Values estimated by a neural network for materials that may not exist

[ML-r2SCAN+rVV10 with HSE06 band edges] film of Sc5Ge3(0001) on AgGaTe2(101) (remark: this method failed a lab check): electron barrier = 0.30 eV
[ML-r2SCAN+rVV10 with HSE06 band edges] spinel-structured ZnAl2O4(001)–Sc(0001) interface: electron barrier = 1.33 eV
[ML-r2SCAN meta-GGA] TiTa2CN2 [P-4, no. 81]: estimated band gap = 0.00 eV
[ML-r2SCAN meta-GGA] NbOsSb [F-43m, no. 216]: shear modulus = 82 GPa
[ML-r2SCAN and r2SCAN+rVV10] NaLa2AlS5 [C2/m]: static permittivity = 16.9
[ML-r2SCAN meta-GGA] La3HfN4 [Pmn21, no. 31]: bulk modulus = 106 GPa
[ML-r2SCAN meta-GGA] Sn3Mo8O26 [P1, no. 1]: mean lattice thermal conductivity with one isotope of each element at 300 K by the Boltzmann equation in r2SCAN = 1.66 W/(m K)
[an ML model of a dielectric-dependent hybrid with spin–orbit coupling] CaZr0.5Hf0.5O3–KTa0.25Nb0.75O3 heterointerface, pseudomorphic on PbSnO3(001) (remark: this method failed a lab check): hole barrier from the first layer into the second = -0.61 eV
[ML-r2SCAN+rVV10] La6Bi3Sb3Au4 [P3121, no. 152]: bulk modulus = 70 GPa
[ML-r2SCAN meta-GGA] BaCaMg2Ni4 [P-3m1, no. 164]: estimated band gap = 0.00 eV
[ML-HSE06 with spin–orbit coupling] GaAs0.1875Sb0.8125/In0.0625Al0.5625Ga0.375As0.375Sb0.625 on InP(110) (remark: this method failed a lab check): electron barrier from the first layer into the second = 0.20 eV
[ML-r2SCAN with HSE06 band edges] NaBaP3O9 [P212121, no. 19], Se_{O} defect, at the allowed chemical potentials that minimize its formation energy (remark: further charges may be stable): formation energy with Fermi level in mid gap = 0.92 eV
[ML-r2SCAN+rVV10 with HSE06 band edges] film of Zr5Al3C(10-10) on MgAl2O4(110) (remark: this method failed a lab check): electron barrier = 2.73 eV
[ML-r2SCAN+rVV10] non-crystalline silicon yttrium oxynitride (Si0.91Y0.09O0.937N0.679) (remark: a learned potential made the glass): Young's modulus = 138 GPa
[an ML model of the study of adsorption in HSE06 (starting from r2SCAN's structures)] Ac2HPO2 [Pbcm, no. 57], (0 0 1)-oriented surface: adsorption energy of OH by HSE06 = 0.06 eV
[ML-DD-r2SCANH with spin-orbit coupling] LaY2N3 [Cmc21, no. 36]: estimated band gap = 1.94 eV
[ML-r2SCAN+rVV10] PbSnN2 [Pmc21, no. 26]: hole mass = 0.83 m_e
[ML-HSE06 hybrid DFT] Ag2S5 [Pnma, no. 62]: estimated band gap = 1.80 eV
[ML-r2SCAN meta-GGA] C6H5NO2S3 [P21/c, no. 14]: mean lattice thermal conductivity with one isotope of each element at 300 K by the Boltzmann equation in r2SCAN = 1.22 W/(m K)
[ML-r2SCAN+rVV10 with HSE06 band edges] MgO(100)/KLaS2(0001) heterojunction: valence offset (film less substrate) = -2.95 eV
[ML-r2SCAN+rVV10] Fm-3m SrS(100) on Pnma CaSnO3(010) (remark: this method failed a lab check): work of separation = 1.61 J/m²
[ML-r2SCAN meta-GGA] LaOF [R-3m], (10-11) surface, from the bulk band edges: ionization energy = 6.28 eV
[ML-HSE06 hybrid DFT] CaTiV2O8 [I-4m2, no. 119], vanadium-on-titanium antisite defect (remark: further charges may be stable): transition level above valence band (+1/0) = 1.53 eV
[ML-r2SCAN+rVV10, without spin-orbit coupling, averaged at 300 K, over all directions] As2SeS2 [C2/m, no. 12]: mean hole mass = 0.74 mₑ